formula & method & remark & n-type Schottky barrier [eV] \\
\hline
monolayer PdS2 on W(110) & ML-r²SCAN+rVV10 with HSE06 band edges & this method failed a lab check & 1.1 \\